| compound | symmetry | method | remark | result |
|---|---|---|---|---|
| SrZr0.5Hf0.5O3/SrZr0.5Ge0.5O3 heterojunction grown on NdScO3(001) | - | an ML model of a dielectric-dependent hybrid with spin–orbit coupling | this method failed a lab check | electron barrier from the first layer into the second 0.43 eV |
| Mg2Ca2GeSi | P-6m2 | ML-HSE | - | estimated band gap 0.14 eV |